Properties predicted by machine learning for real and hypothetical materials.

We ran ML-r2SCAN+rVV10 on xenon(111)/lithium cobalt oxide (0001) (remark: this method failed a lab check) and found that its interfacial work of separation is 0.19 J/m^2.
We ran ML-r2SCAN+rVV10 on the orthorhombic RaCuScS3(010) surface [Cmcm, #63] and found that its specific surface energy is 0.77 J/m^2.
We ran ML-HSE06 + SOC on the junction between Hg0.125Cd0.875S0.5625Te0.4375 and Al0.4375Ga0.5625As0.0625Sb0.9375 on a (001) GaSb substrate (remark: this method failed a lab check) and found that its E_v(first layer) - E_v(second layer) is -0.86 eV.
We ran ML-DFT-r2SCAN on the (010) surface of HgHfF6 [P-1] (from the bulk band edges) and found that its IP is 9.37 eV.
We ran ML-DFT-r2SCAN on orthorhombic PtY6Se3S2 [Imm2, #44] and found that its plasma frequency is 2.49 eV.
When amorphous Zr89B7Ga4 is calculated with ML-DFT-r2SCAN (remark: a learned potential made the glass; the modulus is about 15% above a fully relaxed glass's), the Young's modulus of elasticity is 71 GPa.
We ran ML-DFT-r2SCAN on orthorhombic La4P3O4 [Amm2, #38] and found that its K_0 is 79 GPa.
We ran an ML model of the study of a defect (r2SCAN+rVV10, against HSE06's band edges) on the C_N defect in orthorhombic GaAl2N3 [Cmc2_1, #36] (remark: further charges may be stable) and found that its mid-gap defect formation energy in the most favourable chemical-potential limit is 2.52 eV.